Estimated by a model fitted to DFT

When ZrRu(100) on CuRhO2(10-14) is calculated with estimated r2SCAN+rVV10 (remark: this method failed a lab check: work of separation), the work of separation is 4.47 J/m2. When Mg3Nb6O11(0001) on K3Sb(10-10) is calculated with estimated r2SCAN+rVV10, the work of separation is 1.09 J/m2. We ran estimated r2SCAN+rVV10 on NiSi2(111) on ZrRu(100) and found that its work of separation is 4.57 J/m2. We ran estimated r2SCAN+rVV10 on Nb5Ge3(101) on Hf3AlN(001) and found that its work of separation is 3.9 J/m2. We ran estimated r2SCAN+rVV10 on Na(110) on VTc(111) and found that its work of separation is 1.45 J/m2. When TbHg(110) on Mg3P2O8(011) is calculated with estimated r2SCAN+rVV10 (remark: this method failed a lab check: work of separation), the work of separation is 1.06 J/m2. We ran estimated r2SCAN+rVV10 on WN(10-10) on cubic GaN(110) (remark: this method failed a lab check: work of separation) and found that its work of separation is 1.12 J/m2. We ran estimated r2SCAN+rVV10 on Bi(01-12) on As(0001) and found that its work of separation is 0.39 J/m2. When FeP2(101) on SrMnO3(100) is calculated with estimated r2SCAN+rVV10, the work of separation is 2.89 J/m2. We ran estimated r2SCAN+rVV10 on ZrSiSe(001) on Cu2CdSiS4(010) (remark: this method failed a lab check: work of separation) and found that its work of separation is 0.29 J/m2. We ran estimated r2SCAN+rVV10 on KTaO3(110) covered by NiAl(110) (remark: this method failed a lab check: a work of adhesion's change between two substrates) and found that its work of separation is 0.91 J/m2. We ran estimated r2SCAN+rVV10 on I4/mcm Zr2Ni(211) on I4/mmm In(110) and found that its work of separation is 2.97 J/m2. We ran estimated r2SCAN+rVV10 on ThNi2(10-10) on PdGa(110) and found that its work of separation is 3.74 J/m2. When Pm-3m LaPd3(100) on Pmmn Cu3Al(001) is calculated with estimated r2SCAN+rVV10, the work of separation is 3.27 J/m2. When R-3m Pt3Te4(0001) on Cmcm YSi(001) is calculated with estimated r2SCAN+rVV10, the work of separation is 1.08 J/m2. When R-3 Y6WO12(01-12) on Imma Ca3GeO(121) is calculated with estimated r2SCAN+rVV10, the work of separation is 1.41 J/m2. We ran estimated r2SCAN+rVV10 on Cr2AlC(0001) on hexagonal ZnS(10-10) (remark: this method failed a lab check: work of separation) and found that its work of separation is 2.02 J/m2. We ran estimated r2SCAN+rVV10 on Yb(100) on TaN(10-10) [P-6m2] and found that its work of separation is 2.37 J/m2. When ZrTe2(0001) on TaSe3(10-2) is calculated with estimated r2SCAN+rVV10, the work of separation is 0.19 J/m2. When I4/mmm K2HgO2(001) on Cmc21 Gd3GaO6(110) is calculated with estimated r2SCAN+rVV10, the work of separation is 0.87 J/m2. We ran estimated r2SCAN+rVV10 on Fm-3m RbF(100) on F-43m AlAs(100) and found that its work of separation is 0.89 J/m2. We ran estimated r2SCAN+rVV10 on LiH(100) on AgGaS2(101) and found that its work of separation is 0.7 J/m2. When RuAl(110) on Mo2N(001) is calculated with estimated r2SCAN+rVV10, the work of separation is 3.87 J/m2. We ran estimated r2SCAN+rVV10 on NbRu(101) on hexagonal BN(0001) (remark: this method failed a lab check: work of separation) and found that its work of separation is 0.85 J/m2. We ran estimated r2SCAN+rVV10 on P63/mcm Mn5Ge3(10-10) on P63/m Nb3Se4(10-10) and found that its work of separation is 1.43 J/m2. We ran estimated r2SCAN+rVV10 on CaAg(010) on NiGe(101) and found that its work of separation is 2.09 J/m2. When I-42m V3S(101) on R-3m B6O(10-11) is calculated with estimated r2SCAN+rVV10 (remark: this method failed a lab check: work of separation), the work of separation is 3.27 J/m2. We ran estimated r2SCAN+rVV10 on Pm-3m ZrIr3(111) on R-3 MgPdF6(01-12) (remark: this method failed a lab check: work of separation) and found that its work of separation is 3.02 J/m2. When Fm-3m YB12(110) on F-43m GaSb(110) is calculated with estimated r2SCAN+rVV10 (remark: this method failed a lab check: work of separation), the work of separation is 1.64 J/m2. We ran estimated r2SCAN+rVV10 on Nb5Si3(101) on NdZn(110) and found that its work of separation is 2.86 J/m2. When Ti-terminated TiB2(0001) covered by Co(0001) is calculated with estimated r2SCAN+rVV10 (remark: this method has passed no lab check, and failed one on pairs that react), the work of separation is 5.27 J/m2. We ran estimated r2SCAN+rVV10 on NiB(010) on ZnSe(110) (remark: this method failed a lab check: work of separation) and found that its work of separation is 0.78 J/m2.